Learned estimates of DFT results for known or invented materials

amorphous Ge18Si9Ga2Te48S23 by an ML model of a learned potential → specific mass 4.3 g/cc
Sc10EuO9F [P4/nmm], F interstitial migration, path: the easiest by ML-r²SCAN+rVV10 on a learned potential's paths → migration energy barrier 1.4 eV
WPd3Mo2Ca3O13 [P4/mmm] by ML-DFT-r2SCAN → electrical resistivity at 300 K 38 μΩ-cm
LiBaIrF6 [P-31c] by ML-r²SCAN and HSE06 → static dielectric constant κ 7
RhIr3Ni4Y12(110) surface [I-43m] by ML-DFT-r2SCAN → work function φ 3.1 eV
Nb3TlSc2O12 [Pc] by ML-r²SCANh → estimated band gap Eg 3.4 eV
CoGa on amorphous HfO2 by ML-DFT-r2SCAN (remark: a learned potential made the glass; this method failed a lab check) → effective work function of the metal on the dielectric 4.0 eV
In0.1875Ga0.8125As0.5625P0.4375/In0.4375Ga0.5625As0.125P0.875 on GaAs(001) by ML-HSE06 + spin-orbit coupling (remark: this method failed a lab check) → ΔEc (second layer relative to the first layer) 0.1 eV
Hf3GaN2 [P6_3/mmc] by ML-DFT-r2SCAN (remark: without LO-TO splitting) → highest Γ-point phonon frequency 534 cm⁻¹
SnCuGa5In3 [P3m1] by ML-DFT-r2SCAN → estimated band gap Eg 0.0 eV
AlGaCu2Se4 [P222_1], Se self-interstitial (Se_i) by ML-DFT-HSE06 (remark: further charges may be stable) → (+1/0) defect level above the top of the valence band 0.2 eV
glassy N0.32H0.29Si0.25O0.14 (ρ = 2.040 g/cm³) by ML-DFT-r2SCAN (remark: a learned potential made the glass) → static relative permittivity 4.8
Mg2Ac2O5(010) surface [Iba2] by ML-DFT-r2SCAN → ionization potential (IP) 5.2 eV
ZnCdSe (Zn content 25%)–CdSeTe (Te content 50%) heterointerface grown on GaSb(001) by ML-HSE06 + spin-orbit coupling (remark: this method failed a lab check) → ΔEv (first layer relative to the second layer) -0.5 eV
Ho3AcO12H12 [Cm] by ML-r²SCANh → static dielectric constant κ 10
Y2C3Te [C2/m], at 300 K by ML-DFT-r2SCAN → isotope-pure lattice thermal conductivity (LTC) 5 W m⁻¹ K⁻¹